Task: estimate the ML-r2SCAN+rVV10 result for Tl(0001) on Nb2O5(111) (B-type pentoxide structure) (remark: this method failed a lab check).
Answer: Young–Dupré contact angle 86 °